{"compound": "ThO₂(111) covered by Si(111)", "method": "ML-r2SCAN+rVV10 with HSE06 band edges", "valence-band offset (Si minus ThO₂) [eV]": 3.45}
{"compound": "Ba₃GeO(010) covered by LiF(100)", "method": "ML-r2SCAN+rVV10 with HSE06 band edges", "valence-band offset (LiF minus Ba₃GeO) [eV]": -7.09}
{"compound": "Ag₂SiO₃(001) covered by NaF(100)", "method": "ML-r2SCAN+rVV10 with HSE06 band edges", "valence-band offset (NaF minus Ag₂SiO₃) [eV]": -3.20}
{"compound": "P4mm BaTiO3(100) on I4/mcm KN3(112)", "method": "ML-r2SCAN+rVV10 with HSE06 band edges", "valence-band offset (BaTiO₃ minus KN₃) [eV]": -0.30}
{"compound": "t-ZrO₂(001) covered by CuInTe₂(001)", "method": "ML-r2SCAN+rVV10 with HSE06 band edges", "valence-band offset (CuInTe₂ minus ZrO₂) [eV]": 3.68}
{"compound": "Rb₂Te(111) covered by LaYO₃(110)", "method": "ML-r2SCAN+rVV10 with HSE06 band edges", "valence-band offset (LaYO₃ minus Rb₂Te) [eV]": -1.20}
{"compound": "Bi₂Te₃(0001) covered by NiSi₃P₄(102)", "method": "ML-r2SCAN+rVV10 with HSE06 band edges", "valence-band offset (NiSi₃P₄ minus Bi₂Te₃) [eV]": 0.38}
{"compound": "cubic LaAlO₃(110) covered by ZnTe(110)", "method": "ML-r2SCAN+rVV10 with HSE06 band edges", "valence-band offset (ZnTe minus LaAlO₃) [eV]": 2.72}
{"compound": "ZnTe(100) covered by YI₃(0001)", "method": "ML-r2SCAN+rVV10 with HSE06 band edges", "valence-band offset (YI₃ minus ZnTe) [eV]": -2.17}
{"compound": "P21/c Ba3As14(001) on Fm-3m BaSe(100)", "method": "ML-r2SCAN+rVV10 with HSE06 band edges", "valence-band offset (Ba₃As₁₄ minus BaSe) [eV]": -0.22}
{"compound": "Pmn21 Cu2ZnSiS4(110) on P-3m1 Pd3P2S8(0001)", "method": "ML-r2SCAN+rVV10 with HSE06 band edges", "valence-band offset (Cu₂ZnSiS₄ minus Pd₃P₂S₈) [eV]": 1.55}
{"compound": "I-4 ZnAl2Te4(001) on I4/m CsAgO(110)", "method": "ML-r2SCAN+rVV10 with HSE06 band edges", "valence-band offset (ZnAl₂Te₄ minus CsAgO) [eV]": 1.08}
{"compound": "I-42m Cu2ZnGeS4(001) on P3221 SiO2(10-10)", "method": "ML-r2SCAN+rVV10 with HSE06 band edges", "valence-band offset (Cu₂ZnGeS₄ minus SiO₂) [eV]": 3.27}
{"compound": "InAs(111)A covered by SnSe(100) (Pnma)", "method": "ML-r2SCAN+rVV10 with HSE06 band edges", "valence-band offset (SnSe minus InAs) [eV]": -0.24}
{"compound": "I-42d CdGeAs2(101) on R-3m CdCN2(01-12)", "method": "ML-r2SCAN+rVV10 with HSE06 band edges", "valence-band offset (CdGeAs₂ minus CdCN₂) [eV]": 1.08}
{"compound": "P63/mmc MnTe(0001) on Fm-3m Xe(111)", "method": "ML-r2SCAN+rVV10 with HSE06 band edges", "valence-band offset (MnTe minus Xe) [eV]": 2.52}
{"compound": "BiFeO₃(112̄0) covered by Li₂CN₂(213)", "method": "ML-r2SCAN+rVV10 with HSE06 band edges", "valence-band offset (Li₂CN₂ minus BiFeO₃) [eV]": 0.51}
{"compound": "hexagonal MoTe₂(0001) covered by Rb₃AuO(100)", "method": "ML-r2SCAN+rVV10 with HSE06 band edges", "valence-band offset (Rb₃AuO minus MoTe₂) [eV]": 0.44}
{"compound": "MgF₂(100) covered by CaCN₂(011̄2)", "method": "ML-r2SCAN+rVV10 with HSE06 band edges", "valence-band offset (CaCN₂ minus MgF₂) [eV]": 4.88}
{"compound": "R3m GeTe(11-20) on F-43m AlSb(110)", "method": "ML-r2SCAN+rVV10 with HSE06 band edges", "valence-band offset (GeTe minus AlSb) [eV]": 0.39}
{"compound": "LaCuO₂(011̄2) covered by Li₂CeN₂(101̄1)", "method": "ML-r2SCAN+rVV10 with HSE06 band edges", "valence-band offset (Li₂CeN₂ minus LaCuO₂) [eV]": 1.10}
{"compound": "RuTe₂(110) covered by Bi₂GeTe₄(0001), coincidence cell 2", "method": "ML-r2SCAN+rVV10 with HSE06 band edges", "valence-band offset (Bi₂GeTe₄ minus RuTe₂) [eV]": 0.31}
{"compound": "SrNb₂O₆(010) covered by InAs(110)", "method": "ML-r2SCAN+rVV10 with HSE06 band edges", "valence-band offset (InAs minus SrNb₂O₆) [eV]": 3.24}
{"compound": "CaMg₂As₂(0001) covered by SrAgP(0001)", "method": "ML-r2SCAN+rVV10 with HSE06 band edges", "valence-band offset (SrAgP minus CaMg₂As₂) [eV]": 1.17}
{"compound": "RbErS₂(101̄1) covered by AlInAs₂(100) [zincblende (110)]", "method": "ML-r2SCAN+rVV10 with HSE06 band edges", "remark": "4f levels left out", "valence-band offset (AlInAs₂ minus RbErS₂) [eV]": 1.34}
{"compound": "AlAs(110) covered by HfS₂(0001)", "method": "ML-r2SCAN+rVV10 with HSE06 band edges", "valence-band offset (HfS₂ minus AlAs) [eV]": -1.01}
{"compound": "ilmenite-type CaSnO₃(101̄4) covered by Cs₂TeCl₆(100), coincidence cell 2", "method": "ML-r2SCAN+rVV10 with HSE06 band edges", "valence-band offset (Cs₂TeCl₆ minus CaSnO₃) [eV]": 0.88}
{"compound": "ZrSe₂(0001) covered by ZnSiN₂(100)", "method": "ML-r2SCAN+rVV10 with HSE06 band edges", "valence-band offset (ZnSiN₂ minus ZrSe₂) [eV]": -1.08}
{"compound": "Sr₃BiN(110) covered by LaNbO₄(110)", "method": "ML-r2SCAN+rVV10 with HSE06 band edges", "valence-band offset (LaNbO₄ minus Sr₃BiN) [eV]": -4.19}
{"compound": "Ag₂ZnSnS₄(001) covered by hexagonal CuAlO₂(101̄0)", "method": "ML-r2SCAN+rVV10 with HSE06 band edges", "valence-band offset (CuAlO₂ minus Ag₂ZnSnS₄) [eV]": -1.20}
{"compound": "CaCN₂(011̄2) covered by Sr₃SiO(100)", "method": "ML-r2SCAN+rVV10 with HSE06 band edges", "valence-band offset (Sr₃SiO minus CaCN₂) [eV]": 3.70}
{"compound": "BaWO₄(001) covered by NdScO₃(100)", "method": "ML-r2SCAN+rVV10 with HSE06 band edges", "remark": "4f levels left out", "valence-band offset (NdScO₃ minus BaWO₄) [eV]": 1.34}